Calculated results with some random noise added

Within approximate HSE06, N on C's site next to P on C's site in diamond is found to have a neutral-state association energy of 2.16 eV. Within approximate HSE06, a nearest-neighbor pair of an extra, interstitial nitrogen atom and silicon on the hafnium site in m-HfO2 (remark: the host may rearrange around Si_Hf–N_i(-3); N_i(-3) can rearrange into a lower defect; the host may rearrange around N_i(-3); N_i can rearrange into a lower defect) is found to have a binding energy of the complex formed via Si_Hf(0) + N_i(-3) → Si_Hf–N_i(-3) of 1.5 eV.